Machine-learning estimates, not calculations

Crystal, Space group, System, Theory, Result
4H-SiC, -, F on C's site next to I on Si's site, ML-predicted HSE06, binding energy associated with F_C(+1) + I_Si(+2) → F_C–I_Si(+3) 1.3 eV
monoclinic ZrO2, -, Na_i-O_i pair, ML-HSE06, binding energy associated with Na_i(+1) + O_i(-2) → Na_i–O_i(-1) 0.83 eV
zinc-blende ZnS, F-43m, nearest-neighbor pair of sodium on the zinc site and fluorine substituting for sulfur, ML-predicted HSE06, binding energy evaluated at the valence band's top 1.37 eV
argutite (GeO2), -, substitutional F on the O site immediately neighbouring Be at an interstitial site, ML-HSE06, binding energy (positive if they attract) (F_O(+1) + Be_i(+2) → F_O–Be_i(+3)) -0.72 eV
c-Si, -, 1NN complex of substitutional Ag on the Si site with the Pd_Si substitutional defect, estimated HSE06, binding energy in the neutral charge state 1.58 eV
β-Ga2O3, -, Mo occupying one Ga site in the first coordination shell of Sn on the Ga sublattice, estimated HSE06, E_B (neutral) -0.03 eV
wurtzite ZnO, -, Ag on Zn's site next to a vacancy of O, ML-HSE06, fixed-charge binding energy (q = +1) 1.71 eV
zinc-blende GaAs, F-43m, first-neighbour pair formed by the Ge_Ga substitutional defect and the Sn_Ga substitutional defect, surrogate HSE06, E_B (neutral) -0.28 eV
orthorhombic Si2N2O, -, single O vacancy and the H_i defect side by side, ML-HSE06, complex binding energy for total charge -3 -0.27 eV
anatase TiO2, I41/amd, Ge_Ti-Sb_Ti pair, estimated HSE06, "energy lowering upon pairing, Ge_Ti(0) + Sb_Ti(+1) → Ge_Ti–Sb_Ti(+1) 0.05 eV"
2H-WS2, P63/mmc, Se on S's site next to interstitial Na, ML-predicted HSE06, Fermi-level-dependent binding energy at mid-gap -0.08 eV
diamond, -, single Fe atom replacing C with Bi occupying one C site as its nearest neighbour, surrogate HSE06, fixed-charge binding energy for Bi_C(0) + Fe_C(0) → Bi_C–Fe_C(0) 2.66 eV